Output of a DFT surrogate for real and hypothetical materials (not simulated directly):

ML-r²SCAN predicts that a (010) slab of SnIn2MgN4 (space group Pmn21) has a surface energy of 1.5 J/m2.

ML-r²SCAN predicts that a (01-12) slab of Pt9Ge17Al (space group R3m) has a surface energy of 0.9 J/m2.

ML-r²SCAN gives a (11-21) slab of Hf2ZrC3 (space group P-3m1) a surface energy of 2.0 J/m2.

ML-r²SCAN predicts that a (12-31) slab of Ti2Ga3Sr3SbO14 (space group P321) has a surface energy of 1.2 J/m2.

ML-r²SCAN gives a (100) slab of Ag8Ti7ZrO24 (space group P-1) a surface energy of 0.9 J/m2.

ML-r²SCAN gives a (0001) slab of Pd2Mg3La (space group P6/mmm) a surface energy of 1.0 J/m2.

ML-r2SCAN+rVV10 predicts that a (10-11) slab of AgYS2 (space group P-3m1) has a surface energy of 0.6 J/m2.

ML-r²SCAN predicts that a (10-17) slab of TaLi6NaO6 (space group R-3m) has a surface energy of 0.8 J/m2.